Estimates, from a fitted model

# ML-estimated lattice thermal conductivity [W/(m K)]; ML-estimated total thermal conductivity [W/(m K)]; ML-estimated atomic volume [Å³]
Ge1 Nb1 Re1: 6.3, 7.8, 15.59
Ni1 Rh1 Sb1: 4.35, 24, 14.90
Cu1 O1 Sn2 (P2$_1$/c, #14): 3.01, 21, 18.83
Bi1 Se3 Si1: 1.28, 1.0, 26.8
Nb$_{0.68}$V$_{0.17}$CoSb: 3.54, 3.8, 17.43
O1 Sb1 Se3: 1.08, 1.0, 24.4
CeNi$_{1.6606}$O$_{0.0514}$As$_2$: 3.75, 3.8, 17.26
Al3 Ru1: 4.46, 10, 15.44
In1 Lu1 Rh4: 4.98, 17, 16.56
Ir1 Pd1 Sb1: 3.39, 11, 16.86
As10 Bi12 Ce9 Fe4 Mn4: 1.54, 1.3, 24.0
Nd4 Pd1 Se8: 1.48, 1.4, 24.6
Sb$_{1.92}$Bi$_{0.08}$Te$_3$: 1.08, 1.2, 32.0
PbS0.32O0.68: 2.30, 1.8, 22.6
CuIn$_{0.61}$Al$_{0.39}$Te$_2$: 3.98, 2.6, 28.5
N1 Sc1 Y1: 13.1, 19, 17.93
As1 Co1 Zr1: 13.2, 7.8, 15.17
Te$_2$Cu$_{0.62}$InAg$_{0.38}$: 2.04, 1.8, 30.8
Re1 Se1 Te1: 10.1, 6.6, 22.5
Be1 Li2 S4 Sn1: 6.5, 4.6, 19.58
RhO$_3$ (rhodium trioxide): 21.7, 10, 11.03
GdZrN: 11.5, 14, 18.06
Eu1 Fe1 Sb2: 2.06, 2.9, 24.5
AlS3CuZn: 6.6, 2.4, 18.98